Estimates, from a fitted model

Columns: ML-estimated energy gap [electron volts]; ML-estimated thermal conductivity [W/m·K]; ML-estimated enthalpy of formation [eV/atom]; ML-estimated dielectric constant
Ni0.94Nb0.06O is 3.61, 13.3, -1.36, 12.9
Rb3Zr1.8Ge0.2AsSe11 is 1.59, 0.60, -0.97, 11.8
EuSnCl4 is 2.98, 0.72, -1.94, 12.3
In0.4Te2CuGa0.6 is 1.15, 3.64, -0.35, 12.1
Li0.27Cu1.73ZnSnS4 is 1.49, 2.87, -0.65, 10.5
NiHI is 2.23, 3.95, -0.21, 7.7
LaS0.9Mo0.1O is 2.08, 2.02, -3.03, 21.5
Na3AlAs2 is 1.36, 1.67, -0.63, 13.2
Sn0.11Ge0.89Bi6Te10 (R-3m, No. 166) is 0.21, 0.88, -0.19, 149
H5C5I0.2Mo0.8NCl is 2.14, 2.26, -0.09, 4.46
Ba3Sb3O10Cl (Pca2_1, No. 29) is 3.61, 1.93, -2.37, 13.2
Cd4OSe2Te (I-42m) is 1.20, 1.72, -0.74, 11.3
CoSiO is 0.84, 11.0, -1.34, 24.9
La3AgGeSe7 (P6_3, No. 173) is 1.99, 0.74, -1.58, 15.9
Rb4.2Li1.8MgBr8 (Fm-3m, No. 225) is 6.22, 0.53, -1.96, 6.5
Y0.05La0.95N is 1.45, 3.20, -1.60, 103